# A fitted model's guesses (not first-principles results)

compound, symmetry, system, theory, result
HfSc3Ge4 (0 1 0), "Immm, orthorhombic", -, an ML model of the study of adsorption in HSE06+D4 (starting from r2SCAN's structures), adsorption energy of O by HSE06+D4 -1.46 eV
NiFe6 (1 0 0), "P-1, triclinic", -, ML-RPBE, adsorption energy of N by RPBE -0.83 eV
Zn3Ni2Pt2, P4/mmm, (001) surface, an ML model of the study of adsorption in HSE06 (starting from r2SCAN's structures), adsorption energy of OH by HSE06 0.18 eV
Ir5Rh (2 0 -1), "C2/m, monoclinic", -, ML-r²SCAN, adsorption energy of CO by r2SCAN -2.30 eV
Al22Ga5 (0 1 0), "Fdd2, orthorhombic", -, ML-RPBE, adsorption energy of Cl by RPBE -0.92 eV
InCuPd2 (1 0 2), "Pmmn, orthorhombic", -, ML-r²SCAN, adsorption energy of F by r2SCAN -0.35 eV
Cu3In15Sc4MgY3 (0001), "R-3m, rhombohedral", -, ML-RPBE, adsorption energy of H by RPBE -0.03 eV
Zn2Pd5Si (0 3 1), "Pbam, orthorhombic", -, ML-r²SCAN, adsorption energy of OOH by r2SCAN 3.16 eV
Cd2MgSe3 (0 1 0), "Cc, monoclinic", -, an ML model of the study of adsorption in HSE06+D4 (starting from r2SCAN+rVV10's structures), adsorption energy of O by HSE06+D4 1.81 eV
ordered Ti0.5Zr0.5C (10-14), "R-3m, rhombohedral", -, an ML model of the study of adsorption in HSE06+D4 (starting from r2SCAN's structures), adsorption energy of H by HSE06+D4 -0.84 eV
Ti7Re3Ge8, Cmmm, (010) surface, ML-r²SCAN, adsorption energy of O by r2SCAN -1.12 eV
InCu2Pu2 (2 0 1), "P4/mbm, tetragonal", -, an ML model of the study of adsorption in HSE06 (starting from r2SCAN's structures), adsorption energy of S by HSE06 -2.59 eV
NbPtTlO6 (3 1 0), "Pna21, orthorhombic", -, an ML model of the study of adsorption in HSE06 (starting from r2SCAN+rVV10's structures), adsorption energy of H by HSE06 -2.40 eV
Hf5ScAlHgPd2, P4/nmm, (201) surface, ML-r²SCAN, adsorption energy of H by r2SCAN -1.17 eV
Sn2NbTi (0 1 0), "Pm, monoclinic", -, an ML model of the study of adsorption in HSE06+D4 (starting from r2SCAN's structures), adsorption energy of N by HSE06+D4 -2.18 eV
Pt3SrB (3 1 0), "P4mm, tetragonal", -, ML-RPBE, adsorption energy of H by RPBE -0.58 eV